Neural-network predictions for real and hypothetical materials (not calculations).

When a neutral vacant O site (VO) in Nb1 O9 P1 Th1 Zr1 (P1̄) (O-rich) is calculated with ML-r2SCAN, the E_f is 5.03 eV.
When a neutral vacant Sc site (VSc) in Ca6 Co3 O12 Sc1 (C2) (Sc-rich) is calculated with ML-r2SCAN, the E_f is 11.25 eV.